Surrogate-model predictions

Task: estimate the ML-HSE06 result for the Y–Si complex (Y_Ge–Si_O) in rutile germanium dioxide (P4_2/mnm, tetragonal) (remark: shallow levels aren't counted).
Answer: (1−/0) thermodynamic transition level above the valence band edge 2.82 eV

Task: estimate the ML-HSE06 result for As on Si's site next to interstitial Cu in α-quartz SiO2 (P3221) (remark: shallow levels aren't counted).
Answer: (2−/0) thermodynamic transition level above the valence band edge 6.82 eV

Q: What does ML-estimated HSE06 give for the W–Ni complex (W_Ga–Ni_Ga) in gallium nitride?
A: The Eb (neutral pair from neutral constituents, energy released on pairing) is 2.56 eV.

Q: What does ML-HSE06 give for the N–In complex (N_i–In_Ge) in germanium?
A: The Eb ((In_Ge–N_i) (q = -1) formed from In_Ge (q = -1) + N_i (q = 0), energy released on pairing) is 0.36 eV.

Q: What does ML-HSE06 give for Lu on Hf's site next to Mg on Hf's site in HfO2 (Pca21) (remark: shallow levels aren't counted)?
A: The (3−/1−) thermodynamic transition level above the valence band edge is 1.57 eV.

Q: What does ML-estimated HSE06 give for Ga on Si's site next to Se on Si's site in 4H-SiC (P63mc)?
A: The Eb ((Ga_Si–Se_Si) (q = -1) formed from Ga_Si (q = -1) + Se_Si (q = 0), energy released on pairing) is 0.13 eV.

Task: estimate the ML-predicted HSE06 result for the Zn–Al complex (Zn_Cu–Al_Cu) in cuprite (cuprous oxide) (remark: shallow levels aren't counted).
Answer: (0/1+) thermodynamic transition level above the valence band edge 1.63 eV

Q: What does ML-HSE06 give for the vacancy–Fe complex (V_N–Fe_Al) in aluminum nitride?
A: The Eb (neutral pair from neutral constituents, energy released on pairing) is 2.61 eV.

Q: What does surrogate r2SCAN give for C hopping between interstitial positions in tetragonal tin monoxide (P4/nmm, tetragonal) (q = +2)?
A: The migration barrier is 1.09 eV.

Q: What does ML-HSE06 give for Co hopping between interstitial positions in zinc telluride (q = +1)?
A: The migration barrier is 0.47 eV.

Q: What does surrogate HSE06 give for the vacancy–C complex (V_O–C_O) in C-type yttrium oxide?
A: The Eb ((C_O–V_O) (q = +2) formed from C_O (q = +1) + V_O (q = +1), energy released on pairing) is 0.84 eV.

Q: What does estimated HSE06 give for the Fe–Lu complex (Fe_i–Lu_La) in rhombohedral lanthanum aluminate?
A: The Eb (neutral pair from neutral constituents, energy released on pairing) is 0.22 eV.